Estimates for ideal, clean interfaces

We ran ML-r2SCAN+rVV10 on the MoP(0001) [P6̄m2]/BeO(101̄0) [P6₃mc] interface (remark: this method failed a lab check: work of separation) and found that its separation work is 1.53 J/m^2.
When the Pd(110) [Fm3̄m]/Fe₃Al(100) [Fm3̄m] interface is calculated with ML-r2SCAN+rVV10, the separation work is 4.54 J/m^2.
We ran ML-r2SCAN+rVV10 on the LiNbO₂(0001) [P6₃/mmc]/LaCuO₂(112̄0) [R3̄m] interface and found that its separation work is 1.27 J/m^2.
When the K(110) [Im3̄m]/HfB₂(0001) [P6/mmm] interface is calculated with ML-r2SCAN+rVV10, the separation work is 1.49 J/m^2.
When the W₅Si₃(101) [I4/mcm]/CoGe(100) [C2/m] interface is calculated with ML-r2SCAN+rVV10, the separation work is 3.52 J/m^2.
When Pb(111) in contact with Re-terminated ReB₂(0001) is calculated with ML-r2SCAN+rVV10 (remark: this method has passed no lab check, and failed one on pairs that react), the ideal work of separation (W_sep) is 2.55 J/m^2.
We ran ML-r2SCAN+rVV10 on the PtSi(011) [Pnma]/ZrC(100) [Fm3̄m] interface and found that its separation work is 2.62 J/m^2.
We ran ML-r2SCAN+rVV10 on I41/amd WB(112) on Pm-3m ZrRh3(100) and found that its separation work is 4.73 J/m^2.
We ran ML-r2SCAN+rVV10 on Fm-3m LaBi(100) on I4/mmm Ca2ZnN2(001) (remark: this method failed a lab check: work of separation) and found that its separation work is 0.67 J/m^2.
When the LaOBr(001) [P4/nmm]/Zn₂SnO₄(001) [Imma] [spinel (100)] interface is calculated with ML-r2SCAN+rVV10, the separation work is 0.33 J/m^2.
When Y(0001) in contact with OsB₂(210) is calculated with ML-r2SCAN+rVV10 (remark: this method has passed no lab check, and failed one on pairs that react), the ideal work of separation (W_sep) is 3.87 J/m^2.
We ran ML-r2SCAN+rVV10 on the CuGaO₂(112̄0) [R3̄m]/SrCaSn(001) [Pnma] interface and found that its separation work is 1.44 J/m^2.
We ran ML-r2SCAN+rVV10 on the TaIr₃(111) [Pm3̄m]/BaO(100) [Fm3̄m] interface (remark: this method failed a lab check: work of separation) and found that its separation work is 1.33 J/m^2.
We ran ML-r2SCAN+rVV10 on the Hf(101̄1) [P6₃/mmc]/PtSb(101̄0) [P6₃/mmc] interface and found that its separation work is 3.23 J/m^2.
When Pm-3m CoAl(111) on C2/m MnPS3(001) is calculated with ML-r2SCAN+rVV10 (remark: this method failed a lab check: work of separation), the separation work is 1.94 J/m^2.
We ran ML-r2SCAN+rVV10 on the YCu₅(101̄0) [P6/mmm]/Mg(101̄0) [P6₃/mmc] interface and found that its separation work is 2.07 J/m^2.